Machine-learning estimates, not calculations

Task: estimate the ML-estimated DFT-HSE06 result for Ga on Mg's site next to interstitial K in MgO [Fm-3m].
Answer: E_bind (EF = Ev + Eg/2, positive if bound) -0.29 eV

Task: estimate the ML-predicted DFT-HSE06 result for Cd substituting for Ga neighboring Sc substituting for Ga in zinc blende gallium phosphide.
Answer: E_bind (neutral defects, positive if bound) 0.03 eV

Task: estimate the ML-estimated DFT-HSE06 result for Sc substituting for Al neighboring Te substituting for As in cubic aluminum arsenide.
Answer: E_bind (Sc_{Al}× + Te_{As}• -> (Sc_{Al}-Te_{As})•, positive if bound) 0.13 eV

Q: What does surrogate DFT-HSE06 give for Si on S's site next to Sn on Mo's site in 2H-MoS2 [P63/mmc]?
A: The E_bind (Si_{S}× + Sn_{Mo}′ -> (Si_{S}-Sn_{Mo})′, positive if bound) is 0.7 eV.